Estimated by a model fitted to DFT

According to ML-predicted r2SCAN+rVV10, cubic Ca(110) on hexagonal MoTe2(0001) (remark: this method failed a lab check: work of separation) has a work of separation per unit area of 0.9 J/m^2.

According to ML-predicted r2SCAN+rVV10, cubic ScAl3(100) on cubic Ag(110) has a work of separation per unit area of 2.1 J/m^2.

According to ML-predicted r2SCAN+rVV10, orthorhombic ScSi(001) on tetragonal MnIr(101) has a work of separation per unit area of 3.3 J/m^2.

At the ML-predicted r2SCAN+rVV10 level, rhombohedral RbTmS2(0001) on monoclinic AlNbO4(110) shows a work of separation per unit area of 0.4 J/m^2.

According to ML-predicted r2SCAN+rVV10, Im-3m Ta(110) on Pm-3m LaCd(100) has a work of separation per unit area of 2.5 J/m^2.

At the ML-predicted r2SCAN+rVV10 level, cubic Co2MnGe(100) on rhombohedral Al4C3(0001) (remark: this method failed a lab check: work of separation) shows a work of separation per unit area of 2.7 J/m^2.

At the ML-predicted r2SCAN+rVV10 level, hexagonal Ti2GaN(0001) on cubic SnF3(100) (remark: this method failed a lab check: work of separation) shows a work of separation per unit area of 3.7 J/m^2.

At the ML-predicted r2SCAN+rVV10 level, rhombohedral NiS(11-20) on monoclinic Ba3As14(010) (remark: this method failed a lab check: work of separation) shows a work of separation per unit area of 0.7 J/m^2.

At the ML-predicted r2SCAN+rVV10 level, orthorhombic RuAl2(001) on tetragonal BaTe3(101) shows a work of separation per unit area of 1.2 J/m^2.

According to ML-predicted r2SCAN+rVV10, orthorhombic PtGe2(101) on cubic CaS(100) (remark: this method failed a lab check: work of separation) has a work of separation per unit area of 0.7 J/m^2.

At the ML-predicted r2SCAN+rVV10 level, monoclinic Pd7Se2(001) on tetragonal CsAgO(110) (remark: this method failed a lab check: work of separation) shows a work of separation per unit area of 0.8 J/m^2.

According to ML-predicted r2SCAN+rVV10, tetragonal YPO4(110) on orthorhombic AlGaN2(010) [wurtzite (10-10)] has a work of separation per unit area of 1 J/m^2.

At the ML-predicted r2SCAN+rVV10 level, Cmcm YGe3(010) on I-42d ZnSiAs2(110) (remark: this method failed a lab check: work of separation) shows a work of separation per unit area of 1.7 J/m^2.

At the ML-predicted r2SCAN+rVV10 level, cubic Ag(100) on hexagonal LiPd(0001) shows a work of separation per unit area of 2.4 J/m^2.

According to ML-predicted r2SCAN+rVV10, tetragonal RuO2(101) on cubic YRh2(111) has a work of separation per unit area of 4 J/m^2.

According to ML-predicted r2SCAN+rVV10, tetragonal Hf2Si(101) on tetragonal Zr2Ni(101) has a work of separation per unit area of 4.1 J/m^2.

According to ML-predicted r2SCAN+rVV10, W(100) [Pm-3n] on cubic Ba2MgWO6(100) (remark: this method failed a lab check: work of separation) has a work of separation per unit area of 2.4 J/m^2.

At the ML-predicted r2SCAN+rVV10 level, cubic TbMg(111) on cubic ZrB12(111) shows a work of separation per unit area of 4.2 J/m^2.

According to ML-predicted r2SCAN+rVV10, P21/m HfSe3(001) on F-43m ZnTe(110) has a work of separation per unit area of 0.2 J/m^2.

According to ML-predicted r2SCAN+rVV10, P4/mmm TiAl(110) on Pbam Ru5Si3(100) has a work of separation per unit area of 4.8 J/m^2.

At the ML-predicted r2SCAN+rVV10 level, hexagonal CrSb(10-10) on trigonal Co2AlSi2(0001) shows a work of separation per unit area of 2 J/m^2.

According to ML-predicted r2SCAN+rVV10, tetragonal TaO2(101) on tetragonal Pt3Ge(101) has a work of separation per unit area of 3.4 J/m^2.

At the ML-predicted r2SCAN+rVV10 level, hexagonal LaSeF(10-10) on tetragonal Ba3TiS5(001) shows a work of separation per unit area of 0.8 J/m^2.

At the ML-predicted r2SCAN+rVV10 level, rhombohedral Sr3V2O8(01-12) on tetragonal Ag4SiO4(101) shows a work of separation per unit area of 0.9 J/m^2.

According to ML-predicted r2SCAN+rVV10, monoclinic TiS3(10-1) on rhombohedral YOF(0001) has a work of separation per unit area of 0.3 J/m^2.

According to ML-predicted r2SCAN+rVV10, P-62m Pd2Si(10-10) on Pnma NiGe(011) has a work of separation per unit area of 2.5 J/m^2.

According to ML-predicted r2SCAN+rVV10, trigonal MgCl2(0001) on trigonal Li2CeP2(0001) has a work of separation per unit area of 0.2 J/m^2.

According to ML-predicted r2SCAN+rVV10, tetragonal Zr3Te(101) on hexagonal InN(11-20) (remark: this method failed a lab check: work of separation) has a work of separation per unit area of 2.8 J/m^2.

At the ML-predicted r2SCAN+rVV10 level, TaN(10-10) [P-6m2] on cubic Pd3Sn(111) shows a work of separation per unit area of 1.6 J/m^2.

At the ML-predicted r2SCAN+rVV10 level, rhombohedral Al2O3(0001) on trigonal Li2CeP2(0001) shows a work of separation per unit area of 1.5 J/m^2.

According to ML-predicted r2SCAN+rVV10, orthorhombic W2C(111) on tetragonal VNi3(001) has a work of separation per unit area of 5.1 J/m^2.

At the ML-predicted r2SCAN+rVV10 level, Pnma Ni2Ge(001) on Pnma Ni2Si(001) shows a work of separation per unit area of 5.1 J/m^2.